ML estimates for materials that may not exist:

ML-r2SCAN run on tetragonal La2Ni3PtSn4 [#115] finished: wavelength (dip in reflectance) = 440 nm
ML-r2SCAN run on cubic CuMg4Pd3 [#229] finished: wavelength (dip in reflectance) = 453 nm
ML-r2SCAN run on rhombohedral MgSr3Zn8 [#160] finished: wavelength (dip in reflectance) = 595 nm
ML-r2SCAN run on tetragonal Ag3Al17Re3Y9 [#123] finished: wavelength (dip in reflectance) = 498 nm
ML-r2SCAN run on cubic AlCuLiZn [#216] finished: wavelength (dip in reflectance) = 628 nm
ML-r2SCAN run on CaYMnAu [Amm2] finished: wavelength (dip in reflectance) = 504 nm
ML-r2SCAN run on hexagonal CoIn3Mg3Si2 [#189] finished: wavelength (dip in reflectance) = 500 nm
ML-r2SCAN run on rhombohedral AgAuBaPd [#160] finished: wavelength (dip in reflectance) = 510 nm
ML-r2SCAN run on HfPtSb2 [P4/nmm] finished: wavelength (dip in reflectance) = 485 nm
ML-r2SCAN run on tetragonal FeN2Ni [#122] finished: wavelength (dip in reflectance) = 562 nm
ML-r2SCAN run on monoclinic Hf3Mn3Ta42Zn4Zr4 [#10] finished: wavelength (dip in reflectance) = 437 nm
ML-r2SCAN run on rhombohedral Al13Pd12Sn3SrZn3 [#146] finished: wavelength (dip in reflectance) = 601 nm
ML-r2SCAN run on hexagonal AgAlLu [#189] finished: wavelength (dip in reflectance) = 468 nm
ML-r2SCAN run on Ca2Zr3Ag3P5 [P4/n] finished: wavelength (dip in reflectance) = 589 nm
ML-r2SCAN run on orthorhombic AlAu2Ba2CuGe4 [#47] finished: wavelength (dip in reflectance) = 555 nm
ML-r2SCAN+rVV10 run on Hg2UCl5 [I4/mmm] finished: wavelength (dip in reflectance) = 451 nm